Surrogate-model predictions.

BaO-terminated BaZrO3(001) covered by Ni(111) was studied in ML-r²SCAN+rVV10 with HSE06 band edges, where its electron injection barrier equals 1.82 eV.

Within ML-r²SCAN+rVV10, glassy Ga–Sn–Hf–O (17 at.% Ga, 14.1 at.% Sn, 5.1 at.% Hf and 63.8 at.% O) (remark: a learned potential made the glass) is found to have a Young's modulus of elasticity of 131 GPa.

Within ML-DFT-r2SCAN, a (10-12) slab of trigonal CaPt2O6 [P-31m] is found to have a workfunction of 6.20 eV.

Within ML-r²SCAN+rVV10, glassy Hf–Mg–O (30.8 at.% Hf, 3.8 at.% Mg and 65.4 at.% O) (remark: a learned potential made the glass) is found to have a Young's modulus of elasticity of 150 GPa.

Within ML-r²SCAN and r²SCAN+rVV10, orthorhombic ordered SrMgZnSe1.5S1.5 [Pnma] is found to have a total (electronic + ionic) dielectric constant of 12.2.

trigonal Hf2ZrO6 [P-31m] was studied in ML-DFT-HSE06, where its high-frequency dielectric constant equals 4.29.

InSe monolayer/TiN(110) was studied in ML-r²SCAN+rVV10 with HSE06 band edges (remark: this method failed a lab check), where its electron injection barrier equals 0.64 eV.

NiAl(110) on ZnWO4(010) (wolframite structure) was studied in ML-r²SCAN+rVV10 with HSE06 band edges, where its electron injection barrier equals 0.41 eV.

BaO-terminated BaZrO3(001) covered by Mo(110) was studied in ML-r²SCAN+rVV10 (remark: this method failed a lab check), where its work of separation equals 0.93 J m⁻².

glassy Nb–Al–Hf–O (17.5 at.% Nb, 7.9 at.% Al, 6.3 at.% Hf and 68.3 at.% O) was studied in ML-DFT-r2SCAN (remark: a learned potential made the glass), where its static dielectric constant equals 17.3.

glassy Hf–Lu–O (25.2 at.% Hf, 9.8 at.% Lu and 65 at.% O) was studied in ML-r²SCAN with HSE06's shift (remark: a learned potential made the glass; this method failed a lab check), where its predicted Tauc gap equals 5.48 eV.

Within ML-DFT-r2SCAN, hexagonal LuAuGe [P6_3mc] is found to have an electron-phonon resistivity at 300 K of 61 uOhm cm.

Within ML-DFT-r2SCAN, a (0001) slab of hexagonal Nb4AuC2As [P-6m2] is found to have a surface formation energy of 1.65 J m⁻².

Within ML-r²SCAN+rVV10 with HSE06 band edges, the Cu2GeSe3(010)/Lu2WO6(001) heterojunction is found to have a valence band offset of Cu2GeSe3 with respect to Lu2WO6 of 3.40 eV.

tetragonal CsO4Cl [I4_1/amd] was studied in ML-r²SCAN+rVV10, where its average electron effective mass equals 5.1 m₀.

bilayer 1T′-MoCl2 was studied in ML-r²SCAN+rVV10 (remark: this method failed a lab check), where its work of separation equals 0.208 J m⁻².

triclinic Li2In2GeSe6 [P-1] was studied in ML-r²SCAN+rVV10, where its ΔH_f equals -0.79 eV/atom.

hexagonal Sc3ZnAlS7 [P6_3] was studied in ML-DFT-r2SCAN (remark: without LO-TO splitting), where its ω_max(Γ) equals 472 1/cm.

Pm-3n W(100) on C2/c Al2Ge2O7(11-1) was studied in ML-r²SCAN+rVV10 (remark: this method failed a lab check), where its work of separation equals 2.36 J m⁻².

Within ML-DFT-PBEsol, tetragonal IrCo5Sc4 [P4/mmm] is found to have an electron-phonon resistivity at 300 K of 16.9 uOhm cm.

Within ML-r²SCAN+rVV10, triclinic PbTm2Se4 [P-1] is found to have an isotopically pure average lattice thermal conductivity at room temperature (r2SCAN, BTE) of 1.08 W m-1 K-1.

glassy Zn–Si–O (37.6 at.% Zn, 8.3 at.% Si and 54.1 at.% O) was studied in ML-r²SCAN+rVV10 (remark: a learned potential made the glass), where its per-atom formation energy equals -1.90 eV/atom.

monoclinic C8H8CdN4Se2 [Pc] was studied in ML-r²SCAN+rVV10, where its ΔH_f equals -0.01 eV/atom.

Mg replacing In in cubic ordered In0.75Ga0.25As [P-43m] was studied in ML-r²SCAN+rVV10 with HSE06 band edges (remark: further charges may be stable), where its (-/0) defect level above the top of the valence band equals 0.02 eV.